compound, symmetry, theory, E(VB) − E(VB−1) [eV]
AuAlO3, Cmcm, ML-r2SCAN meta-GGA, 0.290
Bi2ScSbSe5, Cmc21, ML-r²SCAN+rVV10, 0.258
KH2SeCl, Pmma, ML-r²SCAN+rVV10, 0.035
Ag2ReBr6, I41md, ML-r²SCAN+rVV10, 0.011
La2OI3, C2/m, ML-r²SCAN+rVV10, 1.285
Mg2ZnPb2Se5, P21/m, ML-r²SCAN+rVV10, 0.282
Ta8SbAs7O40, C2221, ML-r2SCAN meta-GGA, 0.002
B2Se3, Cc, ML-r2SCAN meta-GGA, 0.261
Tl5InO4, C2/m, ML-r²SCAN+rVV10, 0.465
K2Ca2Be2Si3O11, Imma, ML-r2SCAN meta-GGA, 0.004
Cs3RbLi4Cl8, R-3m, ML-r²SCAN+rVV10, 0.004
O22H18Cu4I4N4W2, P-1, ML-r²SCAN+rVV10, 0.033
CeI2Br2, C2/m, ML-r²SCAN+rVV10, 0.071
Mg3Au9B36C, R3m, ML-r2SCAN meta-GGA, 0.039
C16H12Cl2OSe, P21, ML-r²SCAN+rVV10, 0.001
ScAu3F12, P4/ncc, ML-r2SCAN meta-GGA, 0.000
H31C32Se2N3O9, P1, ML-r²SCAN+rVV10, 0.259
La4Si2O7S3, I41/amd, ML-r2SCAN meta-GGA, 0.001
C18H16, P21/c, ML-r²SCAN+rVV10, 0.001
AgHo(SeO4)2, P-3, ML-r2SCAN meta-GGA, 0.000
Ba8Al3In7GaAs21, Pmn21, ML-r2SCAN meta-GGA, 0.002
K2CeBr4Cl2, C2/m, ML-r²SCAN+rVV10, 0.123
KNa3Sr4F12, Im-3, ML-r2SCAN meta-GGA, 0.000
WSCN, Pnma, ML-r2SCAN meta-GGA, 0.003
Be4Nb2O9, P-3c1, ML-r2SCAN meta-GGA, 0.004
MgCeAs2, R-3m, ML-r²SCAN+rVV10, 0.000
K3Y2AlS2O12, P-1, ML-r2SCAN meta-GGA, 0.013
Hg3(La4O4)2(OH)2, C2/m, ML-r²SCAN+rVV10, 0.266
Li3Y3TiSe8, R-3m, ML-r2SCAN meta-GGA, 0.002
Ca2SnSe3, P-3m1, ML-r²SCAN+rVV10, 1.235
Mg11GaSe4S8, P1, ML-r2SCAN meta-GGA, 1.761
CsBi(SeO4)2, R-3, ML-r2SCAN meta-GGA, 0.461